Formula & Space group & Case & Functional & Remark & Result \\
\hline
Ca2YZr9 & P4/mmm & - & ML-DFT (r2SCAN) & - & 650 nm reflectance 60.1 % \\
HfMn$_6$Zn$_2$Sn$_4$ & P6/mmm & - & ML-DFT (r2SCAN) & - & highest plasma frequency ω$_p$ in any direction 3.34 eV \\
SrIrZnGa & R3m & - & ML-DFT (r2SCAN) & - & imaginary dielectric function ε$_2$ (interband only) at 1.5 eV 17.0 \\
Ir3Al & Imm2 & - & ML-DFT (r2SCAN) & - & plasmonic figure of merit −ε′/ε″ at 633 nm 0.03 \\
PaS$_3$ & P2$_1$/m & Pa monovacancy (V$_{\mathrm{Pa}}$), in the growth that favours it most & ML-r²SCAN+rVV10 with HSE06 band edges & further charges may be stable & defect formation energy at the valence band maximum (q = -1) 3.26 eV \\
Ba$_2$P$_7$I & P2$_1$/m & - & ML-r²SCAN+rVV10 and r²SCAN & - & polaronic hole mass 1.39 m0 \\
HfZn$_2$/AlGaN$_2$(0001) interface & - & - & ML-r²SCAN with HSE06 band edges & this method failed a lab check & hole barrier height 3.14 eV \\
higher manganese silicide Mn$_4$Si$_7$ & - & - & ML-DFT (r2SCAN) & - & width of the widest forbidden frequency range between phonon bands 8 cm-1 \\